# Predictions of a model fitted to DFT for real and hypothetical materials (not simulated directly)

ML-r2SCAN+rVV10 run on Fm-3m Ni(111) on P21/c La2Si2O7(001) finished: interface dipole Δ = 0.98 eV
ML-r2SCAN meta-GGA run on YbNiSn in P-62m, hexagonal finished: ε2 at 2 eV excluding the intraband (Drude) term = 18.2
ML-r2SCAN meta-GGA run on La2YCo in Pnma, orthorhombic finished: best-axis ρλ = 27.9 ×10⁻¹⁶ Ω m²
ML-r2SCAN with HSE06 band edges run on In4SiO8 in C2/m, In vacancy, in the growth that favours it most (remark: further charges may be stable) finished: formation energy (charge +1, Fermi level at VBM) = 3.74 eV